{"compound": "C-type Lu2Si2O7 (110)/cubic FeSi (100) junction", "method": "ML-r2SCAN+rVV10 with HSE06 band edges", "valence band offset ΔE_v (positive if lower in FeSi) [eV]": -3.56}
{"compound": "SrTiFe2Ge3", "space_group": "P3m1, No. 156", "method": "ML-r2SCAN meta-GGA", "estimated electronic band gap [eV]": 0.00}
{"compound": "ZnV2O6", "space_group": "P-1, No. 2", "system": "Zn/V site exchange, charge: 0", "method": "ML-r2SCAN meta-GGA", "total energy change on exchanging the positions of two nearby atoms [eV]": 2.05}
{"compound": "β-Al0.75In0.5Ga0.75O3/β-(AlxIn1−x)2O3 (x = 0.75) heterojunction, coherently strained to (−201)-oriented β-Al1.5In0.5O3", "method": "an ML model of a dielectric-dependent hybrid+SOC", "remark": "this method failed a lab check", "valence band offset ΔE_v (positive if lower in β-Al1.5In0.5O3) [eV]": 0.37}
{"compound": "ordered Zr0.5Ti0.5O2", "space_group": "P1, No. 1", "system": "(10-2)-oriented surface", "method": "ML-RPBE", "DFT-RPBE adsorption energy E_ads of N [eV]": 2.36}
{"compound": "Ga8Ru", "space_group": "I4/mmm, No. 139", "method": "ML-r2SCAN meta-GGA", "plasma energy ħω_p [eV]": 6.15}
{"compound": "FeB", "space_group": "Cmcm, No. 63", "system": "(111)-oriented surface", "method": "ML-RPBE", "DFT-RPBE adsorption energy E_ads of C [eV]": 2.31}
{"compound": "melt-quenched amorphous Si-Mg-O-N (cation ratio Si:Mg = 55:45, N/(N+O) = 0.46)", "method": "ML-r2SCAN+rVV10", "remark": "a learned potential made the glass", "Young's modulus E [GPa]": 149}
{"compound": "cubic KCl (100)/tetragonal SrO2 (001) junction", "method": "ML-r2SCAN+rVV10 with HSE06 band edges", "valence band offset ΔE_v (positive if lower in SrO2) [eV]": -1.37}
{"compound": "ScZn3Mo12", "space_group": "P-43n, No. 218", "system": "(100)-oriented surface", "method": "ML-r2SCAN+rVV10", "work function [eV]": 4.16}
{"compound": "Ni (111)/ZrSi (210)", "method": "ML-r2SCAN+rVV10", "remark": "this method failed a lab check", "ideal work of separation (W_sep) [J m-2]": 3.84}
{"compound": "Co5NiGa6", "space_group": "Pnma, No. 62", "method": "ML-r2SCAN meta-GGA", "G [GPa]": 82}
{"compound": "V2Sb5P3O25", "space_group": "P-62m, No. 189", "system": "antisite P on the Sb sublattice (P_Sb), optimal growth conditions for forming the defect", "method": "ML-r2SCAN with HSE06 band edges", "remark": "further charges may be stable", "defect formation enthalpy with the Fermi energy at midgap [eV]": 1.17}
{"compound": "Cd3(BO3)2", "space_group": "Pnnm, No. 58", "method": "ML-DD-r2SCANH with spin-orbit coupling", "estimated electronic band gap [eV]": 4.62}
{"compound": "Sc2Zn2SiAs", "space_group": "C2/m, No. 12", "method": "ML-r2SCAN meta-GGA", "bulk modulus K [GPa]": 93}
{"compound": "BiGeRuO5", "space_group": "P31, No. 144", "method": "ML-r2SCAN meta-GGA", "electronic dielectric permittivity ε_el (r2SCAN meta-GGA)": 7.61}
{"compound": "Na2MnO2", "space_group": "Immm, No. 71", "method": "ML-r2SCAN meta-GGA", "bulk modulus K [GPa]": 67}
{"compound": "CaPd3Si2", "space_group": "Imma", "system": "(301) surface", "method": "ML-r2SCAN meta-GGA", "work function [eV]": 4.05}
{"compound": "melt-quenched amorphous Ge–As–Te–Se (31 at.% Ge, 12 at.% As, 12 at.% Te and 45 at.% Se)", "method": "an ML model of a learned potential", "mass density ρ_m [g/cm^3]": 4.50}
{"compound": "Al2V3O10", "space_group": "Pmn21, No. 31", "method": "ML-r2SCAN+U", "remark": "without LO-TO splitting", "highest-frequency Γ mode without LO–TO splitting [1/cm]": 937}
{"compound": "amorphous As42Si6Te52", "method": "ML-r2SCAN+D3", "remark": "a learned potential made the glass", "per-atom formation energy [eV atom⁻¹]": 0.10}
{"compound": "melt-quenched amorphous Si0.62Ba0.3Al0.08Ox", "method": "ML-r2SCAN meta-GGA", "remark": "a learned potential made the glass", "total dielectric constant (electronic + ionic)": 8.0}
{"compound": "La8PdAu2", "space_group": "C2/m, No. 12", "method": "ML-r2SCAN, quasi-harmonic to first order", "direction-averaged linear expansion coefficient α_L(300 K) computed with the r2SCAN functional [ppm/°C]": 11.5}
{"compound": "hexagonal CaIn2P2 (10-10)/SnSe (100) (Pnma) junction, coincidence cell 2", "method": "ML-r2SCAN+rVV10 with HSE06 band edges", "valence band offset ΔE_v (positive if lower in SnSe) [eV]": 1.23}
{"compound": "Ge2P2Se6", "space_group": "P21/c, No. 14", "system": "H at an interstitial site (H_i)", "method": "an ML model of the study of a defect (r2SCAN+rVV10, against HSE06's band edges)", "remark": "further charges may be stable", "defect formation energy at mid-gap under the most favorable growth conditions [eV]": 1.35}
{"compound": "Ca3GeO", "space_group": "Pm-3m, No. 221", "system": "Au substitutional on O (AuO)", "method": "ML-r2SCAN with HSE06 band edges", "remark": "further charges may be stable", "ε(+/0) − E_v [eV]": 0.05}
{"compound": "ordered Ge0.1875Si0.8125", "space_group": "P1, No. 1", "system": "Al substitutional on Ge (AlGe)", "method": "ML-HSE06 hybrid DFT", "remark": "further charges may be stable", "ε(0/−) − E_v [eV]": 0.03}
{"compound": "Gd/3C-SiC (001) metal-semiconductor junction", "method": "ML-r2SCAN meta-GGA", "specific interfacial energy [J m-2]": 0.74}
{"compound": "K2Mg3H8", "space_group": "C2/m", "method": "ML-r2SCAN meta-GGA", "G [GPa]": 17.0}
{"compound": "TaC on AlSb(001)", "method": "ML-r2SCAN with HSE06 band edges", "remark": "this method failed a lab check", "Schottky barrier Φ_n [eV]": 0.87}
{"compound": "loellingite FeAs2 (010)/hexagonal ZnO (10-10) junction", "method": "ML-r2SCAN+rVV10 with HSE06 band edges", "valence band offset ΔE_v (positive if lower in ZnO) [eV]": 1.51}
{"compound": "Zn(0001) on BaO-ended BaSnO3(001) (cubic perovskite structure)", "method": "ML-r2SCAN+rVV10", "remark": "this method failed a lab check", "ideal work of separation (W_sep) [J m-2]": 0.69}